Machine-learning estimates, not calculations

With surrogate HSE06 hybrid DFT, we obtain for a Si_Zn-Mnᵢ pair in zinc(II) oxide (ZnO) a binding energy Eb (neutral pair from neutral constituents, isolated defects minus complex) of 0.38 eV.
With ML-HSE06 hybrid DFT, we obtain for an As_Al-Zr_Al pair in aluminum nitride (AlN) a binding energy Eb ((As_Al–Zr_Al)′′′ from As_Al′′ + Zr_Al′, isolated defects minus complex) of 1.3 eV.
With ML-predicted HSE06 hybrid DFT, we obtain for a Cl_C-Sc_Si pair in 4H-silicon carbide a binding energy Eb ((Cl_C–Sc_Si)′ from Cl_C× + Sc_Si′, isolated defects minus complex) of 1.08 eV.
With ML-predicted HSE06 hybrid DFT, we obtain for a Cd_Al-Naᵢ pair in sapphire (aluminum oxide) a binding energy Eb ((Cd_Al–Naᵢ)′′ from Cd_Al′ + Naᵢ′, isolated defects minus complex) of 0.52 eV.
Calculations on a Gaᵢ-Gaᵢ pair in gallium(III) nitride (GaN) with ML-estimated HSE06 hybrid DFT yield a binding energy Eb ((Gaᵢ–Gaᵢ)•••• from Gaᵢ•• + Gaᵢ••, isolated defects minus complex) of -1.01 eV.
With ML-HSE06 hybrid DFT, we obtain for Mo on Ga's site next to interstitial vanadium (V, which isn't a vacancy) in β-Ga2O3 [C2/m] a binding energy Eb (neutral pair from neutral constituents, isolated defects minus complex) of 0.7 eV.